Rough figures, taken from calculations and perturbed at random

The first-neighbour pair formed by the V_O defect and the Sc_Hf substitutional defect in HfO2 (Pca21) was studied in approximate HSE06, where its binding energy (positive if they attract) (Sc_Hf(-1) + v_O(0) → Sc_Hf–v_O(-1)) equals 0.1 eV.

The Ca_Ga-In_Ga pair in β-Ga2O3 was studied in approximate HSE06, where its binding energy (attraction positive) for Ca_Ga(0) + In_Ga(0) → Ca_Ga–In_Ga(0) equals -0.34 eV.

Within approximate HSE06, a nearest-neighbor pair of a Sn_Ga substitution and substitutional P on the N sublattice in wurtzite GaN (P63mc) is found to have a binding energy associated with P_N(0) + Sn_Ga(+1) → P_N–Sn_Ga(+1) of -0.62 eV.

A nearest-neighbor pair of a fluorine atom at an interstitial site and a magnesium atom occupying a silicon site in α-quartz SiO2 was studied in approximate HSE06 (remark: Mg_Si–F_i(-3) may not be converged; Mg_Si–F_i can rearrange into a lower defect; F_i can rearrange into a lower defect), where its binding energy of the pair in charge state -3 equals -1.34 eV.